Estimates, from a fitted model

# ML-estimated electron effective mass [free electron masses]; ML-estimated volume per atom [Å³]
Mg(CdAs)2 = 0.072 23
Pb0.9Eu0.1Te = 0.084 33
Sr5NbMg3N7 = 0.52 16.3
Cd1.15Cr0.255In1.445Sn0.15O4 = 0.249 12.9
LuHW4O14 = 2.75 13.1
Ca1.675Ba1.675Pr0.66Bi3 (I-43d) = 0.420 37
Si0.85Ge0.15O2 = 0.58 12.7
InScZn2O5 = 0.327 12.2
ZnCr2Sn4Se6S2 = 0.83 23
Cd3N2 = 0.0484 15.5
LiAlS2 (Pna21) = 0.53 19.7
Pb0.85Sn0.15S = 0.127 26
BaDy2MgO5 = 0.84 14.1
Hg(BSe2)2 = 0.269 20
CaAl2Te4 = 0.313 31
La3Sn2Br13 = 1.62 31
Al7GaP8 (F-43m) = 0.372 20
Pr2Eu2MgPtO9 = 6.7 13.2
InGa2SbP2 = 0.082 24
Li3AgS2 (P21/c) = 0.430 16.9
SrGe2As2 = 0.243 24
Ti0.9Bi0.1Cl3 = 10.6 25
Cd2Si = 0.155 22
In0.41Ga0.59N = 0.137 12.9